# Properties predicted by machine learning for materials that may not exist (not simulated directly)

formula & space group & system & functional & remark & result \\
\hline
PbTi₀.₇₅Zr₀.₂₅O₃/PbGe₀.₇₅Zr₀.₂₅O₃, coherently strained to (001)-oriented KTaO₃ & - & - & an ML model of a dielectric-dependent hybrid with spin–orbit coupling & this method failed a lab check & hole barrier from the first layer into the second 0.2 eV \\
amorphous Sb96Sr4 oxynitride with 15% N & - & - & an ML model of a learned potential & - & density 5.0 g/cm³ \\
amorphous HfGeOx (Hf:Ge = 81:19) & - & - & ML-r2SCAN+rVV10 & a learned potential made the glass & formation energy -3.3 eV/atom \\
amorphous Sr₀.₃₆Hf₀.₃₅Lu₀.₂₉O₁.₅ & - & - & ML-r2SCAN+rVV10 & a learned potential made the glass & density 7.5 g/cm³ \\
Cs₄Y₄Te₇Se & P2₁ & - & ML-r2SCAN+rVV10 & without LO-TO splitting & top optical phonon 194 cm-1 \\
KRbSnS₃ & C2/m & - & ML-r2SCAN+rVV10 & - & shear modulus 9 GPa \\
CuSe₂ on InAlAs₂(001) & - & - & ML-r2SCAN with HSE06 band edges & this method failed a lab check & electron barrier 0.7 eV \\
mercurous bromide & I4/mmm & - & ML-HSE06 & - & estimated band gap 2.7 eV \\
AuP3 & P63/mmc & neutral Au vacancy, Au-rich & ML-r2SCAN & - & defect formation energy 0.5 eV \\
Fm-3m NaF(100) on F-43m TiNiSn(110), fit 2 & - & - & ML-r2SCAN+rVV10 with HSE06 band edges & - & valence offset (film less substrate) -6.2 eV \\
Ti₂HfP & Cmcm & - & ML-r2SCAN & - & shear modulus 88 GPa \\
a-SiO2-GeO2-B2O3 (molar ratio 69.5:25.3:5.3) & - & - & ML-r2SCAN+rVV10 & a learned potential made the glass & Young's modulus 56 GPa \\
Ba₂SrWO₆ & Fm3̄m & (110) face & ML-r2SCAN & - & ionization energy 4.9 eV \\
AlF3 & Cmcm & at 300 K & ML-r2SCAN & - & isotopically pure lattice thermal conductivity 12 W/(m K) \\
As4S4 & C2/c & (20-1) surface & ML-r2SCAN+rVV10 & - & surface energy 0.2 J/m2 \\
Ni₇MnNb₁₆O₄₈ & C2/m & - & ML-r2SCAN+U & - & estimated band gap 1.9 eV \\
lithium orthotantalate & I4/mmm & - & ML-r2SCAN+U & - & bulk modulus 133 GPa \\
Mg8Sc3ZnAg4Bi2Te18 & Pm & - & ML-r2SCAN & - & estimated band gap 0.0 eV \\
amorphous Co₀.₅₉Zr₀.₃₅N₀.₀₆ & - & - & ML-r2SCAN & a learned potential made the glass; the modulus is about 15% above a fully relaxed glass's & Young's modulus 119 GPa \\
KSiNH₄F₁₄ & P1 & - & ML-r2SCAN & - & shear modulus 4.5 GPa \\
Mo₅Ga₃ & I4/mcm & - & ML-r2SCAN & without LO-TO splitting & top optical phonon 312 cm-1 \\
amorphous aluminum hafnium gallium oxynitride (Al₀.₅₂Hf₀.₂₈Ga₀.₂O₁.₁₃₃N₀.₃₃₈) & - & - & ML-r2SCAN with HSE06's shift & a learned potential made the glass; this method failed a lab check & estimated Tauc gap 4.3 eV \\
Sr₂RhInN & P4/mmm & - & ML-r2SCAN & - & phonon-limited resistivity at 300 K 20 μΩ cm \\
Mg₂SiS₄ & Pnma & S monovacancy (V(S)) & ML-HSE06 & further charges may be stable & transition level above valence band (+1/0) 1.7 eV \\